Estimated by a model fitted to DFT

* BeO in P63mc, interstitial W diffusion, wurtzite, charge 0: ML-HSE06 hopping barrier for long-range diffusion 1.99 eV
* Mo, Mo-site K with an adjacent Mo vacancy, bcc: ML-r2SCAN long-range migration barrier 1.81 eV
* Si in Fd-3m, -1 state of La_Si + V_Si complex, diamond-cubic: surrogate r2SCAN migration barrier 2.64 eV
* 4H-SiC, vacancy-mediated Nb_Si (V_Si partner) [+2]: ML-predicted r2SCAN energy barrier for diffusion (excluding formation) 5.56 eV
* Ag, vacancy-assisted As on Ag sites (with V_Ag), fcc: estimated r2SCAN long-range migration barrier 0.67 eV
* monoclinic HfO2, vacancy-mediated Y_Hf (V_Hf partner) with charge -5: ML-r2SCAN long-range migration barrier 2.88 eV
* ZnO in P63mc, Te on O moving with a neighbouring V_O in the +1 charge state, wurtzite: ML-predicted r2SCAN long-range migration barrier 2.48 eV
* wurtzite AlN, Se on N moving with a neighbouring V_N, q = -2: ML-r2SCAN migration barrier 4.97 eV
* C in Fd-3m, Mg_C bound to a nearest-neighbour C vacancy [-1], diamond-cubic: estimated HSE06 long-range migration barrier 8.38 eV
* ZnSe, mobile interstitial Ga with charge +1, zinc-blende: ML-estimated HSE06 kinetic barrier to long-range diffusion 0.94 eV
* θ-Al2O3, Cu_Al + V_Al complex, q = -4: ML-predicted r2SCAN energy barrier for diffusion (excluding formation) 2.31 eV
* WSe2, interstitial H with charge -1, bulk 2H: estimated r2SCAN diffusion barrier 0.87 eV
* Y2O3 in Ia-3, Cl migration by the interstitial mechanism, bixbyite, charge -1: surrogate HSE06 energy barrier for diffusion (excluding formation) 1.55 eV
* garnet Y3Al5O12, As(O) diffusing via V(O) with charge +1: ML-r2SCAN migration energy 2.21 eV
* CaF2 in Fm-3m, interstitial Si diffusion, fluorite-type, charge -2: surrogate r2SCAN migration barrier 0.92 eV
* zinc-blende GaP, 0 state of As_int: ML-predicted r2SCAN energy barrier for diffusion (excluding formation) 0.67 eV
* zinc-blende ZnTe, interstitially diffusing C with charge -2: ML-predicted HSE06 rate-limiting migration barrier 0.94 eV
* SnO in P4/nmm, W(i) with charge 0, tetragonal: ML-predicted HSE06 rate-limiting migration barrier 1.23 eV
* SiO2, Ga_i in the 0 charge state, α-quartz: ML-predicted r2SCAN kinetic barrier to long-range diffusion 0.69 eV
* bixbyite Sc2O3, vacancy-assisted Br on O sites (with V_O), q = -1: ML-predicted r2SCAN kinetic barrier to long-range diffusion 3.21 eV
* SiGe, ordered as zinc blende (the real alloy is random), P in interstitial configuration in charge state 0: ML-estimated r2SCAN migration barrier 0.64 eV
* rock-salt ZrN, Zr-site Nb with an adjacent Zr vacancy: estimated r2SCAN rate-limiting migration barrier 4.43 eV
* BN in F-43m, +1 state of K interstitial, zinc-blende: surrogate r2SCAN rate-limiting migration barrier 1.68 eV
* GeO2, interstitial Cr atom, q = +1, rutile: surrogate r2SCAN activation energy for migration 0.52 eV